Estimates, from a fitted model

Each compound, then its ML-estimated resistivity ρ [μΩ cm]
OsP is 98
Fe2SbPd is 71
P63/mmc ZnSb0.242Ge0.726 is 59
Ba(IrGe)2 is 46.7
ScAlFe9Si3Ge is 212
LuAsBi is 91
HfNb0.5V0.5TaTiZrC5 is 84
MoInSr2Si6 is 114
CaHgAu is 22.4
ScFe2Pb2 is 179
Ni0.97Ge0.03 is 7.7
Pt2Ni is 10.2
PrSb12Re4 is 270
AlMn2C (No. 194) is 91
Rh2Re2P is 66
Gd2C3 is 198
W3Al2N is 125
AgAl2 is 7.4
Eu0.5Ba0.5Ga4 is 71
Pt2Re3 is 23.4
LaNi1.598P2Pd0.102 is 91
Zr5Bi3 is 378
Al4V is 62
Ti4.8586Zr0.2024Ge2.477Al0.462 is 110
Rh2HoGe2 is 48.0
GaCuTi2 is 42.3
InHf2N is 40.0
Pt3Ga2 is 47.1
LaRh2Sn2 is 54
GdGeO is 139
CePtIn3.93Zn0.07 is 38.3
Cr3N0.04Ga0.96 is 94